# Predictions of a model fitted to DFT for known or invented materials (not simulated directly)

[ML-r2SCAN+rVV10 and r2SCAN] monoclinic LaSrTe4Y (#10): m* (hole polaron) = 0.65 mₑ